Estimates, from a fitted model

For each compound: ML-estimated electron work function [eV]; ML-estimated volume per atom [Å³ per atom]; ML-estimated bulk modulus [GPa]; ML-estimated point of fusion [kelvin]
ZrSe (zirconium selenide) = 3.7 19.92 118 2230
SnMn₂Se₆ (tin manganese selenide) = 5.0 23.3 41.4 1075
Al2Co0.6Ni0.4 = 4.5 13.93 128 1353
F = 6.5 15.15 4.01 78.0
Al0.25W0.75 = 4.5 15.33 271 2647
CuEu intermetallic = 2.9 26.7 30.7 901
Li2Sr2Mg2Ge2N6 = 3.9 12.84 102 1516
Nd₀.₈Ba₀.₂ intermetallic = 2.8 39.7 22.1 1144